# Predictions of a model fitted to DFT for real and hypothetical materials (not first-principles results)

| compound | space group | case | theory | remark | result |
|---|---|---|---|---|---|
| Ba2Na3Sr3Se3F7 | Pmmm | Sr on Na's site, in the growth that favours it most | ML-r2SCAN with HSE06 band edges | further charges may be stable | energy of defect formation with the Fermi level at the gap centre 0.20 eV |
| amorphous Hf0.47Ta0.3Ba0.23O1.92 | - | - | ML-r2SCAN meta-GGA | a learned potential made the glass | static dielectric constant ε0 16.5 |
| AlP/In0.0625Al0.3125Ga0.625P on GaAs(001) | - | - | ML-HSE06 + SOC | this method failed a lab check | conduction-band offset (In0.0625Al0.3125Ga0.625P minus AlP) 0.32 eV |
| Y3Zn2Al9 | Immm | - | ML-r2SCAN meta-GGA | - | free-carrier plasma frequency 3.95 eV |